Output of a DFT surrogate:

[ML-DFT-r2SCAN] SrCaAcBiO₆ (Pc): polaronic electron mass = 1.23 m0